ML-r²SCAN with HSE06 band edges predicts that Sc<sub>Al</sub> in AlN (Fm-3m) (remark: further charges may be stable) has a (0/-1) charge transition level above the VBM of 5.08 eV.